Crystal, Functional, Remark, Interfacial work of separation [J/m2]
cubic GaSb(110)/Ruddlesden-Popper Ba2ZrS4(001) stack, ML-r²SCAN+rVV10, this method failed a lab check, 0.37
P63mc ZnO(11-20) on P-31m CaSb2O6(10-12), ML-r²SCAN+rVV10, this method failed a lab check, 1.30